Approximate values: calculated results with some random noise added.

For a largely disordered CaRu/a-ZrO₂ stack, with 4.5 O/nm² at the interface (remark: a learned potential made the glass), approximate r²SCAN gives the unrelaxed work of separation as 3.85 J/m².
With the approximate r²SCAN functional, the unrelaxed work of separation for Rh3Cr on amorphous Al2O3 (remark: a learned potential made the glass) works out to 1.86 J/m².
Applied to a Mn/a-HfSiO₄ stack (remark: a learned potential made the glass), approximate r²SCAN gives the unrelaxed work of separation as 1.35 J/m².
If you need the unrelaxed work of separation for the PtTe₂–monolayer h-BN interface, approximate r²SCAN+rVV10 gives 0.07 J/m².
